Compound & Functional & Remark & Density [g/cm3] \\
\hline
amorphous Cu68Ta22Si10 oxide & ML-r2SCAN+rVV10 & a learned potential made the glass & 6.14 \\
amorphous Sr73H27 oxynitride with 42% N & ML-r2SCAN+rVV10 & a learned potential made the glass & 4.24 \\
glassy Si₀.₈₁Mg₀.₁₉O₁.₈₁ & ML-r2SCAN+rVV10 & a learned potential made the glass & 2.37 \\
glassy Ta₀.₆₂Ge₀.₁₉Al₀.₁Zn₀.₀₉O₂.₁₇ & ML-r2SCAN+rVV10 & a learned potential made the glass & 6.54 \\
glassy Si₀.₆₈Hf₀.₂₄Ta₀.₀₅B₀.₀₃O₂.₀₁ & ML-r2SCAN+rVV10 & a learned potential made the glass & 3.93 \\
glassy Zr₀.₈₄Y₀.₁Al₀.₀₆O₁.₉₂ & ML-r2SCAN+rVV10 & a learned potential made the glass & 5.38 \\
a-Co₇₁Fe₁₀Y₁₉ & ML-DFT (r2SCAN) & a learned potential made the glass & 7.34 \\
glassy N₃₁Zr₆₉ & ML-DFT (r2SCAN) & a learned potential made the glass & 6.45 \\
glassy SiSrZrAlOxNy (Si:Sr:Zr:Al = 38:28:21:13, O:N = 56:44) & ML-r2SCAN+rVV10 & a learned potential made the glass & 3.96 \\
glassy P₃₄S₄₆Sb₂₀ & ML-r2SCAN+rVV10 & a learned potential made the glass & 3.28 \\
glassy As₄₀Ge₁₆Se₄₄ & ML-r2SCAN+rVV10 & a learned potential made the glass & 4.45 \\
glassy Sn₀.₆₁Zn₀.₃₂In₀.₀₇O₁.₆₄₅ & ML-r2SCAN+rVV10 & a learned potential made the glass & 6.40 \\
amorphous Ta32Ti30Hf26Nb12 oxide & ML-r2SCAN+rVV10 & a learned potential made the glass & 6.69 \\
glassy Ge₄₈S₃₅Sb₁₇ & ML-r2SCAN+rVV10 & a learned potential made the glass & 4.43 \\
glassy As₁₈S₁₆Se₄₄Ta₂₂ & ML-r2SCAN+rVV10 & a learned potential made the glass & 5.90 \\
amorphous Fe47P34Li19 oxide & ML-r2SCAN+rVV10 & a learned potential made the glass & 3.54 \\
glassy B₅₇Nb₈Zr₃₅ & ML-DFT (r2SCAN) & a learned potential made the glass & 6.11 \\
glassy In₉Se₃₀Te₆₁ & ML-r2SCAN+rVV10 & a learned potential made the glass & 5.51 \\
amorphous Al69Cu31 & ML-DFT (r2SCAN) & a learned potential made the glass & 4.37 \\
amorphous Al77Y16Hf7 oxynitride with 28% N & ML-r2SCAN+rVV10 & a learned potential made the glass & 4.10 \\
amorphous Si48Hf35Zr17 oxide & ML-r2SCAN+rVV10 & a learned potential made the glass & 5.09 \\
amorphous Sb56In31Ga6Zn7 oxide & ML-r2SCAN+rVV10 & a learned potential made the glass & 6.29 \\
a-B₉Co₈₅Ni₆ & ML-DFT (r2SCAN) & a learned potential made the glass & 8.69 \\
glassy Hf₀.₈₅Y₀.₁₁Al₀.₀₄O₁.₉₂₅ & ML-r2SCAN+rVV10 & a learned potential made the glass & 8.89 \\